Surrogate-model predictions

Substitutional As on the Al site with P substituting for O as its nearest neighbour in sapphire (Al2O3) was studied in ML-HSE06, where its binding energy (positive if they attract) (As_Al(+2) + P_O(+5) → As_Al–P_O(+7)) equals -2.26 eV.
Within estimated HSE06, the F_O-Na_i pair in rutile GeO2 in P42/mnm is found to have a complex binding energy with E_F at the valence band's top of -0.3 eV.
In on Hf's site next to interstitial C in ferroelectric orthorhombic HfO2 was studied in ML-HSE06, where its complex binding energy, In_Hf(-1) + C_i(-2) + 2 e⁻ → In_Hf–C_i(-5) equals 0.29 eV.
The Se_P-Zn_Ga complex in zinc-blende GaP was studied in surrogate HSE06, where its binding energy (positive if they attract) (Fermi level at the conduction band's bottom) equals 0.59 eV.